Surrogate-model predictions

| crystal | symmetry | system | theory | remark | acceptor ionization energy (0/−1) [eV] |
|---|---|---|---|---|---|
| 4H-SiC | P63mc | In on C's site next to Pt on Si's site | ML-estimated hybrid DFT (HSE06) | shallow levels aren't counted | 1.47 |